Estimated by a model fitted to DFT

monoclinic ZrO2 in P21/c, Nb on Zr's site next to interstitial Co
functional: estimated HSE06
binding energy (positive if they attract) (between neutral defects): 0.4 eV

hexagonal La2O3 in P-3m1, Cd on La's site next to interstitial Mn
functional: estimated HSE06
binding energy (positive if they attract) (Cd_La(-3) + Mn_i(-1) → Cd_La–Mn_i(-4)): 0.3 eV